Surrogate-model predictions

| compound | case | method | binding energy (positive if they attract) (between neutral defects) [eV] |
|---|---|---|---|
| monoclinic hafnium oxide | complex of a substitutional Nb impurity at the Hf site and interstitial Li | surrogate DFT-HSE06 | 1.45 |